Fe8Al7B (I4/mmm) by ML-DFT-r2SCAN → formation energy from the elements -0.16 eV per atom
SrBeSi3As2P2 (Cmm2) by ML-LAK → formation energy from the elements -0.44 eV per atom
In4SnS7 (Pc) by ML-r2SCAN+rVV10 → formation energy from the elements -0.66 eV per atom
Ti3C2As (P63/mmc) by ML-DFT-r2SCAN → formation energy from the elements -0.99 eV per atom